R32 Ni3Se2(10-11) on P-4m2 Ga2AsP(001) [zincblende (100)] was studied in ML-r²SCAN+rVV10 (remark: this method failed a lab check), where its work of separation equals 1.0 J/m². Within ML-r²SCAN+rVV10, Pmmn Cu3Sn(001) on Im-3m Nb(100) (remark: this method failed a lab check) is found to have a work of separation of 3.2 J/m².